Task: estimate the ML-r2SCAN result for AuCu2Hf in No. 225.
Answer: E_form -0.21 eV per atom

Q: What does ML-r2SCAN give for amorphous Zr63Rh22N15 (remark: a learned potential made the glass; the modulus is about 15% above a fully relaxed glass's)?
A: The elastic modulus is 103 GPa.

Q: What does ML-r2SCAN give for AgO8ScSe2 in No. 12?
A: The E_form is -1.29 eV per atom.

Task: estimate the ML-r2SCAN result for Co2CsS2 in No. 139.
Answer: shear modulus 30.8 GPa

Task: estimate the ML-HSE06 result for a Co_Mg center in Mg5O6Zn in No. 12 (remark: further charges may be stable).
Answer: (+1/0) thermodynamic transition level above the valence band edge 1.61 eV

Q: What does ML-r2SCAN give for MnNi6O8 in No. 225?
A: The electron band mass is 1.26 m₀.

Q: What does ML-r2SCAN+rVV10 give for Ag3As2Li9P2 in No. 90?
A: The electron band mass is 0.34 m₀.

Task: estimate the ML-r2SCAN+rVV10 result for F-43m BN(100) on R-3m RbSmS2(10-14), fit 3 (remark: this method failed a lab check).
Answer: separation work 0.91 J/m2

Task: estimate the ML-r2SCAN+rVV10 result for a neutral N vacancy in C8F8CdN6S2 in P21/c (N-rich).
Answer: formation energy E_f 1.73 eV

Task: estimate the ML-r2SCAN result for AuCrRhTa in No. 99.
Answer: E_form -0.19 eV per atom

Task: estimate the ML-r2SCAN result for AlLa5Si2 in No. 140.
Answer: predicted E_gap 0.00 eV

Task: estimate the ML-r2SCAN+rVV10 result for Hg7Cd4LiTe8S4 in P1.
Answer: predicted E_gap 0.00 eV